Approximate values: calculated results with some random noise added.

Next is a Σ13(134) grain boundary in Ir with C in hole 3 and F for its roomy atom and N for its tight atom, where approximate r2SCAN (Ansatz, on a learned potential's structure, grain ang: 11.5, mesh ang: 24, relaxed ang: 8.5) puts the per-defect segregation energy at -1.41 eV.
The barrier height for electrons going from ZrS3 to Sc2O3 obtained with approximate r2SCAN+rVV10 with HSE06 band edges for Ia-3 Sc2O3(110) on P2_1/m ZrS3(001) is 3.98 eV.
System: a MoSeTe/PtTeSe heterobilayer (remark: this method failed a lab check: barrier for holes); functional: approximate r2SCAN+rVV10 with HSE06 band edges; barrier height for holes going from PtTeSe to MoSeTe: about -0.71 eV.
We consider a S–N defect pair (S_Ge–N_Ge) in diamond-cubic germanium (Fd-3m), for which the approximate HSE06 hybrid DFT binding energy E_b (positive = bound) for neutral defects is 1.70 eV.
In the approximate r2SCAN meta-GGA description of a vacancy–Sr defect pair (V_Al–Sr_La) in rhombohedral lanthanum aluminate, the metastable E(-2/-3) - E_VBM is -0.16 eV.
We consider the Ga dopant occupying Si site 1 in layer 2 of an amorphous Ti0.50(Si,Ge)0.50 contact to Si0.5Ge0.5 (1 Ge and 3 Si nearest neighbors, sample 13), for which the approximate r2SCAN (Ansatz, on VASP's structure) segregation energy with respect to a bulk site is about 0.02 eV.
Q: What is the approximate r2SCAN (Ansatz, on VASP's structure, k points: 4) ΔSBH for electrons for the Se-on-Ge defect in atomic layer 4 (site 3, next to 1 Ge and 3 Si atoms) of the Si0.5Ge0.5/amorphous Ti0.33(Si,Ge)0.67 junction, sample 4? A: about -0.20 eV.
The approximate HSE06 hybrid DFT E_mig for 3D diffusion for C hopping between interstitial positions in Y3Al5O12 (YAG) (Ia-3d, garnet, q=-2) is 1.18 eV.
Checked the approximate HSE06 hybrid DFT metastable E_CBM - E(+2/+1) for a Si–Hf defect pair (Si_Y–Hf_Y) in bixbyite yttrium oxide and got about 0.70 eV.
